Estimated by a model fitted to DFT

[estimated DFT-HSE06] monoclinic HfO2 [P21/c], Ta on Hf's site next to interstitial Na: pair binding energy (isolated defects minus complex) for Ta_Hf^× + Na_i^• -> (Ta_Hf–Na_i)^• = 0.19 eV